Estimates for ideal, clean interfaces

At the ML-estimated r2SCAN+rVV10 level, Pd(110) [Fm3̄m]/RuO₂(100) [P4₂/mnm] shows a W_sep of 1.99 J m-2.
According to ML-estimated r2SCAN+rVV10, LaRh(001) [Cmcm]/VRh₃(100) [Pm3̄m] has a W_sep of 3.33 J m-2.